* Si5As2 (space group C2/m): ML-r²SCAN+rVV10 mean lattice thermal conductivity with one isotope of each element at 300 K by the Boltzmann equation in r2SCAN 36 W/(m K)
* Zr7Sc2Mo2O22 (space group P-1), temperature: 300: ML-r2SCAN meta-GGA mean lattice thermal conductivity with one isotope of each element at 300 K by the Boltzmann equation in r2SCAN 5.3 W/(m K)
* GeSiP (space group P2_12_12): ML-r²SCAN+rVV10 mean lattice thermal conductivity with one isotope of each element at 300 K by the Boltzmann equation in r2SCAN 40 W/(m K)
* Ga5As3Se3 (space group Cm), temperature: 300: ML-r2SCAN meta-GGA mean lattice thermal conductivity with one isotope of each element at 300 K by the Boltzmann equation in r2SCAN 11.1 W/(m K)
* KNpO4 (space group P2_1/c): ML-r2SCAN meta-GGA mean lattice thermal conductivity with one isotope of each element at 300 K by the Boltzmann equation in r2SCAN 1.68 W/(m K)
* GeTa2O7 (space group Pnma): ML-r2SCAN meta-GGA mean lattice thermal conductivity with one isotope of each element at 300 K by the Boltzmann equation in r2SCAN 7.7 W/(m K)
* C34H22N2S6 (space group P-1), 300 K: ML-r²SCAN+rVV10 isotopically pure lattice thermal conductivity 1.72 W/(m K)
* Mg4Mn2S7 (space group Cmce), 300 K: ML-r²SCAN+U isotopically pure lattice thermal conductivity 3.16 W/(m K)
* Ca3PdO2(LuO3)2 (space group C2/m), at 300 K: ML-r2SCAN meta-GGA isotopically pure lattice thermal conductivity 8.1 W/(m K)
* LaNb7O19 (space group P1), temperature: 300: ML-r2SCAN meta-GGA mean lattice thermal conductivity with one isotope of each element at 300 K by the Boltzmann equation in r2SCAN 2.44 W/(m K)
* GeAl4O8 (space group C2/m), 300 K: ML-r²SCAN+U isotopically pure lattice thermal conductivity 27.8 W/(m K)
* Nd3VN2O12 (space group C2/m), 300 K: ML-r²SCAN+U isotopically pure lattice thermal conductivity 2.14 W/(m K)
* Pr4Sc2Se6O21 (space group P-1), at 300 K: ML-r²SCAN+rVV10 isotopically pure lattice thermal conductivity 1.46 W/(m K)
* K5La4Sn4O16F (space group I-4), at 300 K: ML-r2SCAN meta-GGA isotopically pure lattice thermal conductivity 2.06 W/(m K)
* strontium orthosilicate (space group P-3m1): ML-r2SCAN meta-GGA mean lattice thermal conductivity with one isotope of each element at 300 K by the Boltzmann equation in r2SCAN 2.29 W/(m K)
* KHf2(PO4)3 (space group Pbam): ML-r2SCAN meta-GGA mean lattice thermal conductivity with one isotope of each element at 300 K by the Boltzmann equation in r2SCAN 1.13 W/(m K)